Estimates, from a fitted model

Columns: ML-estimated elastic stiffness constant C11 [GPa]; ML-estimated Young modulus [GPa]
N0.75C0.25 = 22.8 19
Mo0.96Rh0.04Te2 = 127 68
Cd(HS)2 = 36.6 24
CuClF (P4/nmm) = 62 41
Na2SeI6 (Fm-3m) = 19.4 15
Cs3Cd2I7 = 20.7 14
Hf0.7Zr0.3Br3.23 = 30.6 24
Al0.11V0.89 = 225 160
Ta0.94Re0.06 = 295 210
ordered Al0.5In0.5Rh = 265 200
Ge0.92Te0.08Br2 = 24.0 18
LaCoGa = 106 73
LiGaF4 = 97 90
Nb0.68Mo0.32 = 317 160
Y2Zr2O7 = 311 230
Al3In8SbAs10 = 90 76
Fe0.68Mn0.32 = 187 210
TaZnBiP = 145 90
MnIBr = 39.3 23
Ga2P2WO11 = 95 80
SeF6 = 8.9 11
Rh2C = 327 220
CrCoRu = 335 300
CsCaI3 = 26.6 17
TiSm2O5 = 220 180
Ir0.36Ru0.64 = 593 490
Sr1.8Ba0.2RuO4 = 236 170
GaN0.97O0.03 = 349 280
Rb2MgPd2F8 = 101 66
Co3YRuO6 = 242 140
Ta0.8W0.2 = 308 220